Estimates for ideal, clean interfaces

film of barium(110) on molybdenum mononitride (10−11) by ML-estimated r2SCAN+rVV10 (remark: this method has passed no lab check, and failed one on pairs that react) → separation work 2 J/m^2
film of cubic cesium auride (110) on stannite Cu2CdGeTe4(110) by ML-estimated r2SCAN+rVV10 → ideal work of separation (W_sep) 0.7 J/m^2
film of cubic iridium(110) on hexagonal NbAu2(11-20) by ML-estimated r2SCAN+rVV10 → ideal work of separation (W_sep) 5 J/m^2
film of cubic TiPtSn(110) on cubic lead selenide (110) by ML-estimated r2SCAN+rVV10 → ideal work of separation (W_sep) 1.7 J/m^2
film of cubic V3Ge(110) on cubic barium stannate (110) by ML-estimated r2SCAN+rVV10 (remark: this method failed a lab check: work of separation) → ideal work of separation (W_sep) 3.8 J/m^2
Fd-3m Pd13Te3(111) on Im-3m W(110) by ML-estimated r2SCAN+rVV10 → ideal work of separation (W_sep) 4.4 J/m^2
film of hexagonal zirconium(10-10) on CaCu5-type YCo5(10-10) by ML-estimated r2SCAN+rVV10 → ideal work of separation (W_sep) 4.8 J/m^2
film of tetragonal titanium aluminide (101) on rhombohedral barium hexafluorostannate (01-12) by ML-estimated r2SCAN+rVV10 (remark: this method failed a lab check: work of separation) → ideal work of separation (W_sep) 1.7 J/m^2
film of C15 YRh2(111) on trigonal lanthanum oxysulfide (0001) by ML-estimated r2SCAN+rVV10 (remark: this method failed a lab check: work of separation) → ideal work of separation (W_sep) 1.6 J/m^2
film of C15 YPt2(111) on hexagonal BaAgSb(0001) by ML-estimated r2SCAN+rVV10 (remark: this method failed a lab check: work of separation) → ideal work of separation (W_sep) 1.5 J/m^2
film of cubic tantalum nitride (100) on rock-salt mercury polonide (110) by ML-estimated r2SCAN+rVV10 → ideal work of separation (W_sep) 1.6 J/m^2
Cmcm Gd3NbO7(010) on Fm-3m NaF(100) by ML-estimated r2SCAN+rVV10 → ideal work of separation (W_sep) 0.6 J/m^2
P4/mbm Mo3B2(100) on Pm-3m CsPbF3(110) by ML-estimated r2SCAN+rVV10 (remark: this method failed a lab check: work of separation) → ideal work of separation (W_sep) 1.2 J/m^2
P63/mmc PtSn(10-11) on I4/m Ti4O5(101) by ML-estimated r2SCAN+rVV10 → ideal work of separation (W_sep) 3.3 J/m^2
Cmce P(010) on Ibam Ba2ZnAs2(010) by ML-estimated r2SCAN+rVV10 → ideal work of separation (W_sep) 0.6 J/m^2
film of hexagonal BaAg5(10-10) on cubic HfRu(100) by ML-estimated r2SCAN+rVV10 → ideal work of separation (W_sep) 2.9 J/m^2
film of hexagonal nickel antimonide (10-11) on orthorhombic Na2PtO2(001) by ML-estimated r2SCAN+rVV10 (remark: this method failed a lab check: work of separation) → ideal work of separation (W_sep) 1 J/m^2
film of monoclinic Ga4GeO8(001) on orthorhombic dicalcium silicide (001) by ML-estimated r2SCAN+rVV10 → ideal work of separation (W_sep) 1.7 J/m^2
film of bcc lithium(110) on cubic HfW2(110) by ML-estimated r2SCAN+rVV10 → ideal work of separation (W_sep) 2.3 J/m^2
Pm-3m VTc(110) on Fd-3m YPt2(110) by ML-estimated r2SCAN+rVV10 → ideal work of separation (W_sep) 4.3 J/m^2
film of cubic ZrMo2(111) on β-PbF2(111) by ML-estimated r2SCAN+rVV10 (remark: this method failed a lab check: work of separation) → ideal work of separation (W_sep) 2.1 J/m^2
P63/mmc Be(0001) on F-43m SiC(110) by ML-estimated r2SCAN+rVV10 (remark: this method failed a lab check: work of separation) → ideal work of separation (W_sep) 2.8 J/m^2
TiAl(101) on HfSi(210) (FeB structure) by ML-estimated r2SCAN+rVV10 (remark: this method has passed no lab check, and failed one on pairs that react) → separation work 3 J/m^2
film of perovskite SrBiO3(10-1) on orthorhombic lanthanum yttrium oxide (001) by ML-estimated r2SCAN+rVV10 → ideal work of separation (W_sep) 2.3 J/m^2
film of cubic LaPt2(100) on cubic TiIr3(110) by ML-estimated r2SCAN+rVV10 → ideal work of separation (W_sep) 4 J/m^2
film of orthorhombic LaRh(010) on orthorhombic ruthenium diboride (001) by ML-estimated r2SCAN+rVV10 → ideal work of separation (W_sep) 2.9 J/m^2
film of palmierite-type barium orthovanadate (01-12) on tetragonal copper gallium diselenide (110) by ML-estimated r2SCAN+rVV10 → ideal work of separation (W_sep) 0.8 J/m^2
film of cubic SiC2N4(100) on monoclinic yttrium oxyorthogermanate (10-1) by ML-estimated r2SCAN+rVV10 → ideal work of separation (W_sep) 1.1 J/m^2
film of L10 platinum manganese (101) on trigonal gallium phosphate (0001) by ML-estimated r2SCAN+rVV10 (remark: this method failed a lab check: work of separation) → ideal work of separation (W_sep) 1.8 J/m^2
film of C15 YNi2(111) on cubic SrHg(111) by ML-estimated r2SCAN+rVV10 → ideal work of separation (W_sep) 2 J/m^2
Pnma Ca3SiO(110) on R-3m YOF(01-12) by ML-estimated r2SCAN+rVV10 → ideal work of separation (W_sep) 0.8 J/m^2
film of cubic potassium hexafluorosilicate (110) on orthorhombic perovskite sodium magnesium fluoride (001) by ML-estimated r2SCAN+rVV10 → ideal work of separation (W_sep) 0.5 J/m^2